Surrogate-model predictions

Formula	Space group	System	Method	Remark	(5-/3-) transition level above the valence band [eV]
monoclinic ordered Hf0.5Zr0.5O2	Pc	V(Hf)–Al(Zr) complex, ordered alloy	ML-estimated HSE06	shallow levels aren't counted	2.19